{"formula": "orthorhombic TaFe2Sb", "sg": "Immm, orthorhombic", "xc": "ML-DFT (r2SCAN)", "plasma frequency [eV]": 2.95}
{"formula": "orthorhombic LiSrPd2", "sg": "Cmcm, orthorhombic", "case": "(1 1 0) slab", "xc": "ML-r2SCAN+rVV10", "surface energy [J m-2]": 0.92}
{"formula": "monoclinic Sc4Ti2O9", "sg": "Cc, monoclinic", "xc": "ML-r2SCAN+U", "me* [m₀]": 6.9}
{"formula": "tetragonal Fe3Cr2Co", "sg": "P4/mmm, tetragonal", "xc": "ML-DFT (r2SCAN)", "bulk modulus B0 [GPa]": 152}
{"formula": "film of Au (111) on BeO (10−10) (wurtzite type)", "xc": "ML-r2SCAN+rVV10", "remark": "this method failed a lab check", "work of interfacial separation per unit area [J m-2]": 0.56}
{"formula": "Sr2CaNd2Al6O15", "sg": "P312", "xc": "ML-DFT (r2SCAN)", "ε(0)": 12.6}
{"formula": "film of Ti (0001) on Si3N4 (10−10) (β-silicon nitride structure)", "xc": "ML-r2SCAN+rVV10 with HSE06 band edges", "ΦBn [eV]": 2.86}
{"formula": "R-3m Ba3Nb2O8(01-12) on P21/m ZrTe3(10-1), fit 4", "xc": "ML-r2SCAN+rVV10", "remark": "this method failed a lab check", "interface separation energy [J m-2]": 0.52}
{"formula": "trigonal Ba4LaPt3O12", "sg": "P3m1, trigonal", "xc": "ML-DFT (r2SCAN)", "plasma frequency [eV]": 0.57}
{"formula": "TaNb2Au", "sg": "Cmmm", "case": "(201) surface", "xc": "an ML model of the study of adsorption in HSE06+D4 (starting from r2SCAN's structures)", "energy change on fluorine adsorption using the HSE06 hybrid functional with Grimme's D4 dispersion [eV]": -2.22}
{"formula": "TiPt3 on Si (110), with segregated Se", "xc": "ML-DFT (r2SCAN)", "interface energy per unit area [J m-2]": 0.01}
{"formula": "amorphous SiO2 covered by Ni3Ir", "xc": "ML-DFT (r2SCAN)", "remark": "a learned potential made the glass; this method failed a lab check", "metal gate effective work function [eV]": 4.35}
{"formula": "Ga12Ge52Sb4S32 glass (at.%)", "xc": "ML-r2SCAN+D3", "remark": "a learned potential made the glass", "predicted bandgap without tail states [eV]": 1.41}
{"formula": "monoclinic TlGaSe2", "sg": "Cc, monoclinic", "case": "(1 1 -1) slab", "xc": "ML-r2SCAN+rVV10", "surface energy [J m-2]": 0.37}
{"formula": "Y2Ti2O7 (100)/MgTi2O5 (110)", "xc": "ML-r2SCAN+rVV10", "remark": "this method failed a lab check", "interface separation energy [J m-2]": 1.39}
{"formula": "In57H43 glass (at.%, density 1.848 g/cm³)", "xc": "ML-r2SCAN+rVV10", "remark": "a learned potential made the glass", "elastic modulus [GPa]": 44.5}
{"formula": "Ga55As30Te15 glass (at.%)", "xc": "ML-r2SCAN+D3", "remark": "a learned potential made the glass", "E_form [eV per atom]": -0.26}
{"formula": "W", "case": "dilute Ge solute", "xc": "ML-DFT (r2SCAN)", "solution energy E_sol (elemental solute reference) [eV]": 1.20}
{"formula": "monoclinic Cs3Rb2UO6", "sg": "C2/m, monoclinic", "xc": "ML-hybrid DFT (HSE06)", "high-frequency dielectric constant ε∞": 3.19}
{"formula": "hexagonal Ta2Pt3Si", "sg": "P6_3/mmc, hexagonal", "case": "neutral vacant Ta site, tantalum-rich environment", "xc": "ML-DFT (r2SCAN)", "energy of formation [eV]": 1.85}
{"formula": "ScAl3 on SiGe (001)", "xc": "ML-DFT (r2SCAN)", "interface energy per unit area [J m-2]": 0.81}
{"formula": "trigonal ordered Mg0.5Zn0.5Te0.5Se0.5", "sg": "P3m1, trigonal", "case": "(10-12) slab", "xc": "ML-r2SCAN+rVV10", "ionization potential [eV]": 5.71}
{"formula": "NdGa2 (10-12) contact to AgI (110)", "xc": "ML-r2SCAN+rVV10 with HSE06 band edges", "remark": "this method failed a lab check; 4f levels left out", "ΦBn [eV]": 0.50}
{"formula": "AuTa2Se6", "sg": "C2/m", "case": "(010) surface", "xc": "ML-RPBE", "E_ads(H) from RPBE [eV]": 0.08}
{"formula": "amorphous Sb63Ga11Se13Te13", "xc": "ML-r2SCAN+rVV10", "remark": "a learned potential made the glass", "E_form [eV per atom]": -0.03}
{"formula": "ScPt on BAs (110)", "xc": "ML-DFT (r2SCAN)", "interface energy per unit area [J m-2]": 0.47}
{"formula": "hexagonal C", "sg": "P6_3/mmc, hexagonal", "case": "dilute Mo solute", "xc": "ML-DFT (r2SCAN)", "solution energy E_sol (elemental solute reference) [eV]": 4.79}
{"formula": "TeO2–SiO2–MgO–BaO glass (49 mol% TeO2, 30 mol% SiO2, 11 mol% MgO, 10 mol% BaO)", "xc": "ML-DFT (r2SCAN)", "remark": "a learned potential made the glass", "ε(0)": 12.3}
{"formula": "cubic Sr2BiPO6", "sg": "Fm-3m, cubic", "xc": "ML-DFT (r2SCAN)", "me* [m₀]": 0.50}
{"formula": "orthorhombic PbHfO4", "sg": "P2_12_12, orthorhombic", "xc": "ML-hybrid DFT (HSE06)", "E_form [eV per atom]": -2.16}
{"formula": "orthorhombic Nb2V3Cr", "sg": "Pmmn, orthorhombic", "case": "(1 0 2) slab", "xc": "ML-DFT (r2SCAN)", "surface energy [J m-2]": 2.59}
{"formula": "TaBa3Se", "sg": "Amm2", "xc": "ML-DFT-PBEsol", "E_form [eV per atom]": -0.55}